Properties predicted by machine learning for possibly hypothetical materials (not calculations).

We ran ML-r²SCAN+rVV10 on non-crystalline 80ZrO2–14SiO2–6TiO2 (mol%) (remark: a learned potential made the glass) and found that its mass density ρm is 4.98 g/cm³.
We ran ML-r2SCAN meta-GGA on NdScO3 (#3) and found that its electron effective mass is 1.86 m_e.
We ran ML-r2SCAN meta-GGA on the (010) surface of NaSrHfNbO6 (#2) (from the bulk band edges) and found that its ionization energy is 6.23 eV.
When LaScO3(001) with a Ni(001) overlayer is calculated with ML-r²SCAN+rVV10 with HSE06 band edges, the electron injection barrier is 2.32 eV.
We ran ML-r²SCAN+rVV10 with HSE06 band edges on an O-on-Sb substitution (O_Sb) in Sc3AlSb4 (#215) (in the growth limit that most favours this defect) (remark: further charges may be stable) and found that its midgap formation energy is 2.96 eV.
When amorphous SiO2/HfO2 with a mixed-oxide dipole layer (75% Al, 25% Te) is calculated with ML-r2SCAN meta-GGA (remark: a learned potential made the glass; this method failed a lab check; the HfO2 is largely crystalline), the threshold voltage shift ΔVth is -0.069 V.
We ran ML-r2SCAN meta-GGA on La2GaSb3Pb3O18 (#35) and found that its bulk elastic modulus is 158 GPa.
We ran ML-r2SCAN meta-GGA on Sc2ZnBa (P4/mmm) and found that its plasma frequency is 2.84 eV.
We ran ML-r²SCAN+rVV10 on amorphous Ti37Zr26La20W17 oxide (remark: a learned potential made the glass) and found that its formation energy is -3.30 eV/atom.
When P42/mnm MgF2(110) on P4/ncc Sr3SiO5(101) is calculated with ML-r²SCAN+rVV10 with HSE06 band edges, the VBM of MgF2 relative to Sr3SiO5 is -4.04 eV.
When the PtTe–single-layer PbI2 interface is calculated with ML-r²SCAN+rVV10, the unrelaxed interfacial cleavage energy is 0.22 J/m^2.
We ran ML-r2SCAN meta-GGA on the (001) surface of BaAgSi2P3 (#11) (from the bulk band edges) and found that its ionization energy is 2.21 eV.
We ran ML-r²SCAN with HSE06 band edges on Zr2Ag on GaN(0001) (remark: this method failed a lab check) and found that its electron injection barrier is 1.03 eV.
We ran ML-r2SCAN meta-GGA on the (001) surface of Y2PdAg (#11) and found that its work function φ is 2.89 eV.
We ran ML-r²SCAN+rVV10 on non-crystalline Si0.54Al0.39B0.07O0.708N0.708 (remark: a learned potential made the glass) and found that its elastic modulus is 172 GPa.
We ran ML-r²SCAN+rVV10 on Sb4Se3O3 (#11) and found that its electron effective mass is 0.51 m_e.
We ran ML-r2SCAN meta-GGA on CaDy2Si3TeO13 (#1) and found that its shear modulus G is 61 GPa.
When Gd2MgThO6 (Ibca) is calculated with ML-HSE06 hybrid DFT (remark: without LO-TO splitting), the highest-frequency Γ mode without LO–TO splitting is 627 cm^-1.
When a neutral Mg vacancy defect (Vac_Mg) in Mg3WO6 (#148) (magnesium-rich environment) is calculated with ML-r2SCAN meta-GGA, the ΔEf is 8.77 eV.
When a neutral Au vacancy defect (Vac_Au) in Si4Au7S11 (#62) (gold-rich environment) is calculated with ML-r²SCAN+rVV10, the ΔEf is 0.51 eV.
When CaSnO3/PbGe0.75Ti0.25O3 on a (001) AgSbO3 substrate is calculated with an ML model of a dielectric-dependent hybrid + spin-orbit coupling (remark: this method failed a lab check), the CBM of PbTi0.25Ge0.75O3 relative to CaSnO3 is -0.77 eV.
We ran ML-r²SCAN with HSE06 band edges on F on O's site in SrY2O4 (Cmcm) (in the growth that favours it most) (remark: further charges may be stable) and found that its midgap formation energy is -1.55 eV.
When NdTe(100) deposited on monoclinic Ga2O3(100) is calculated with ML-r²SCAN+rVV10 (remark: this method failed a lab check), the W_sep is 0.72 J/m^2.
When C14 Laves phase YTc2 is calculated with ML-DFT (PBEsol), the resistivity ρ at 300 K is 75 μΩ-cm.